These calculated values have been blurred a little, so none is exact

[approximate HSE06] monoclinic HfO2, Lu on Hf's site next to interstitial F (remark: the host may rearrange around Lu_Hf–F_i(-1); Lu_Hf–F_i can rearrange into a lower defect; the host may rearrange around F_i(0); F_i can rearrange into a lower defect): fixed-charge binding energy (q = -1) = 1.05 eV